Surrogate-model predictions

Within estimated HSE06, the first-neighbour pair formed by the S_O substitutional defect and a single H interstitial in alpha-Al2O3 is found to have an energy gain upon S_O(+2) + H_i(+1) → S_O–H_i(+3) of -0.28 eV.
Within surrogate HSE06, the Al_Zn-F_S complex in sphalerite (ZnS) is found to have a binding energy (positive if they attract) (Fermi level at mid-gap) of -0.34 eV.
An extra, interstitial oxygen atom beside a copper atom occupying a silicon site in 4H-SiC was studied in ML-predicted HSE06, where its energy gain upon Cu_Si(-2) + O_i(0) → Cu_Si–O_i(-2) equals 0.63 eV.
Within ML-estimated HSE06, C on W's site next to interstitial Na in bulk 2H-WSe2 is found to have an energy lowering upon pairing, C_W(-1) + Na_i(+1) → C_W–Na_i(0) of 0.69 eV.
Within ML-HSE06, Se on O's site next to a vacancy of O in HfO2 (space group Pca21) is found to have a complex binding energy, Se_O(+4) + v_O(+2) → Se_O–v_O(+6) of -0.53 eV.
Within ML-estimated HSE06, a complex of the Fe interstitial and a single N atom replacing O at nearest-neighbour separation in rock-salt MgO is found to have a binding energy (positive if they attract) (N_O(0) + Fe_i(+2) → N_O–Fe_i(+2)) of 1.69 eV.
Within ML-HSE06, Hf on the Sn site beside C on the O site in cassiterite (SnO2) is found to have a binding energy of the complex formed via C_O(-1) + Hf_Sn(0) → C_O–Hf_Sn(-1) of -0.43 eV.
Within ML-HSE06, Al substituting for Ge next to a F_i interstitial in α-quartz GeO2 (space group P3121) is found to have a binding energy for Al_Ge(0) + F_i(+1) → Al_Ge–F_i(+1) of 0.9 eV.